Throughout this document, values are a machine-learned model's estimates of what the named functional would produce, not calculations or measurements. Some random noise has been added.

Result for the Ir(111)-on-A-type sesquioxide-type La2O3(0001) interface carrying S at 11.2 atoms per nm² (remark: not checked against measurements), surrogate r2SCAN level, separation energy per unit area (after relaxation, impurity kept on the side that minimizes the energy): 0.4 J/m².
Modelling an interface holding F at a coverage of 1.12 ML between Ba(110) and TaN-ended ε-Fe2N-type Ta2N(10-11) (remark: not checked against measurements) with surrogate r2SCAN, one finds that the film-substrate work of separation (including relaxation, with the impurity remaining on the surface where it is more stable) is 1.0 J/m².
The value we adopt for the surrogate r2SCAN relaxed interfacial work of separation of Al(001) bonded to HfC(110) (rock salt structure) with 2/3 ML of C in between (remark: not checked against measurements) is 2.1 J/m2.
The short answer is that the surrogate r2SCAN+rVV10 relaxed separation work for the Rh(111)/Sr-ended orthorhombic perovskite-type SrHfO3(101) interface with 9.0 B atoms per square nanometre (remark: this method failed a lab check: a work of adhesion's change between two substrates) is 2.7 J/m².
Estimated separation energy per unit area (after relaxation, impurity kept on the side that minimizes the energy) for NaF(001) (rock salt structure) covered first with 13.1 atoms of Si per square nanometre and then with In(101) (remark: not checked against measurements) (surrogate r2SCAN): 0.37 J/m2.
The value we adopt for the surrogate r2SCAN+rVV10 relaxed separation energy per unit area of rock salt-type ZrN(001) covered first with Zr at a dose of 1.1e15 cm^-2 and then with Cu(001) (remark: this method has passed no lab check, and failed one on pairs that react) is 3.9 J/m².
Surrogate r2SCAN | an interface holding 9.5e14 atoms/cm² of Si between Sn(100) and rock salt-type ZrN(001) (remark: not checked against measurements) | relaxed interfacial work of separation | 0.55 J/m2
Estimated work of separation (relaxed separated slabs minus the joined interface, per unit area, with the impurity on its preferred side) for the In(101)/tetragonal zirconia-type ZrO2(001) interface after the addition of 1.43 ML of C (remark: this method failed a lab check: a work of adhesion's change between two substrates) (surrogate r2SCAN+rVV10): 0.4 J/m².
Surrogate r2SCAN+rVV10 work of separation for YOF(0001) (rhombohedral oxyfluoride structure) coated with Bi(0001), with 4.5e14 H atoms per square centimetre at the boundary (remark: this method failed a lab check: a work of adhesion's change between two substrates): 0.30 J/m2.
For Ni(001) on lithium niobate-type LiTaO3(11-20) with S at 11.1 atoms per nm² trapped beneath the film (remark: not checked against measurements), we find the surrogate r2SCAN relaxed film-substrate work of separation to be 0.1 J/m².
